# Learned estimates of DFT results for possibly hypothetical materials (not first-principles results)

Calculations on Ba7Ni3Mo2O19 (Pm) with ML-HSE06 yield a high-frequency dielectric constant of 4.59.
With ML-HSE06, we obtain for BaBiHO2 (P3221) an estimated electronic band gap of 3.18 eV.
Calculations on AlAs(110) contacted by hexagonal La(0001), fit 3 with ML-r²SCAN+rVV10 with HSE06 band edges (remark: this method failed a lab check) yield a Schottky barrier height for electrons of 0.68 eV.
Calculations on Pd2Si(10-10) grown on HfN(100) with ML-r²SCAN+rVV10 (remark: this method failed a lab check) yield a W_sep of 2.66 J m-2.
Calculations on a C_Se center in Dy3NiSSe7 (P63) with ML-DD-RSH-CAM (remark: further charges may be stable; 4f levels left out) yield an ε(0/−1) − Ev of 0.96 eV.
Calculations on the dilute limit of Bi doping in Rh with ML-r2SCAN yield an enthalpy of solution from the pure element of 0.99 eV.
Calculations on Cmcm HfSi2(010) on Fm-3m LiBr(110), fit 3 with ML-r²SCAN+rVV10 with HSE06 band edges (remark: this method failed a lab check) yield a Schottky barrier height for electrons of 2.02 eV.
With ML-r²SCAN+rVV10 with HSE06 band edges, we obtain for a Tl(0001)/YF3(001) stack a Schottky barrier height for electrons of 3.84 eV.
Calculations on a C_O center in Y2O3 (C2/m) with ML-DD-RSH-CAM (remark: further charges may be stable) yield an ε(0/−1) − Ev of 3.88 eV.
With ML-r²SCAN with hybrid band edges, we obtain for an a-Al0.9Tb0.1O1.5 gate dielectric on GaN (remark: a learned potential made the glass; this method failed a lab check; 4f levels left out) a conduction-band offset ΔEc (Al0.9Tb0.1O1.5 relative to GaN) of 2.45 eV.
With ML-r2SCAN, we obtain for V6CrGa (R-3m) a heat of formation of -0.09 eV atom⁻¹.
Calculations on Ag3AlP2 (Cmce) (temperature: 300) with ML-r²SCAN+rVV10 yield a κL (avg., isotopically pure, 300 K, r2SCAN-BTE) of 0.69 W/(m·K).
With ML-r²SCAN with HSE06 band edges, we obtain for Eu on AlN(10-10) (remark: this method failed a lab check) a Schottky barrier height for electrons of 2.52 eV.
With ML-r²SCAN+rVV10, we obtain for Cs6KRb2Ga3Cl18 (C2) an electron effective mass of 0.58 m₀.
Calculations on CaWSi2 (Pm-3m) with ML-r2SCAN yield a compression modulus of 116 GPa.
Calculations on CaWO4(001) contacted by ScAs(100), fit 2 with ML-r²SCAN+rVV10 with HSE06 band edges (remark: this method failed a lab check) yield a Schottky barrier height for electrons of 0.87 eV.